Approximate values: calculated results with some random noise added.

In approximate HSE06, the binding energy (positive if they attract) (Fermi level at the conduction band's bottom) associated with the (Va_Ga + Be_Ga) complex in GaSb is -0.73 eV.
[approximate HSE06] The binding energy (positive if they attract) (Zn_Sn(-1) + v_O(+2) → Zn_Sn–v_O(+1)) for the (Va_O + Zn_Sn) complex in cassiterite (SnO₂) is 1.99 eV.
Entry for the (P_Si + C_N) complex in beta-Si₃N₄: approximate HSE06 binding energy (positive if they attract) (C_N(-1) + P_Si(+1) → C_N–P_Si(0)) = 1.47 eV.
[approximate HSE06] The binding energy (positive if they attract) (N_O(+4) + v_O(+2) → N_O–v_O(+6)) for the (Va_O + N_O) complex in rutile SnO₂ (remark: N_O–v_O(+6) may not be converged; the host may rearrange around N_O–v_O(+6); N_O(+4) may not be converged; the host may rearrange around N_O(+4)) is -1.95 eV.
For a system consisting of the (Nᵢ + F_O) complex in baddeleyite-type HfO₂ (remark: F_O–N_i(-2) can rearrange into a lower defect; F_O–N_i can rearrange into a lower defect; N_i(-3) can rearrange into a lower defect; the host may rearrange around N_i(-3); N_i can rearrange into a lower defect), the approximate HSE06 binding energy (positive if they attract) (Fermi level at the conduction band's bottom) is about 1.5 eV.
For the (Naᵢ + Ga_Si) complex in alpha-quartz SiO₂ (No. 154), the binding energy (positive if they attract) (Ga_Si(-1) + Na_i(+1) → Ga_Si–Na_i(0)) at the approximate HSE06 level of theory is about 1.2 eV.
